Values estimated by a neural network (not calculations).

ML-r2SCAN+rVV10 and r2SCAN run on In3PSe2S (Pmn21) finished: max. thickness-mode k² = 1.53 %
ML-r2SCAN run on La2Zr3Sb2O15 (Cmc21, No. 36) finished: max. thickness-mode k² = 1.38 %
ML-r2SCAN+rVV10 and r2SCAN run on Ag2Al2Se3S (C2, No. 5) finished: max. thickness-mode k² = 1.31 %
ML-r2SCAN run on CaBe3SnN4 (Cm, No. 8) finished: max. thickness-mode k² = 4.84 %
ML-r2SCAN run on AlSiAg3SnS6 (Pmn21, No. 31) finished: max. thickness-mode k² = 1.79 %
ML-r2SCAN run on KBrO3 (P213, No. 198) finished: max. thickness-mode k² = 0.34 %
ML-r2SCAN+rVV10 and r2SCAN run on BaRa3Sb2O (I4mm, No. 107) finished: max. thickness-mode k² = 4.08 %
ML-r2SCAN run on Pb4Zr3TiO12 (Pm, No. 6) finished: max. thickness-mode k² = 29.74 %
ML-r2SCAN+rVV10 and r2SCAN run on Ga2S5 (Cc, No. 9) finished: max. thickness-mode k² = 10.54 %
ML-r2SCAN run on Nd2GaO3N (I4mm, No. 107) finished: max. thickness-mode k² = 4.10 %
ML-r2SCAN+U and PBEsol+U run on Sr3FeMoS7 (C2, No. 5) finished: max. thickness-mode k² = 4.00 %
ML-r2SCAN run on Zn2Cu4Ag9Sb3O18 (P3112, No. 151) finished: max. thickness-mode k² = 0.00 %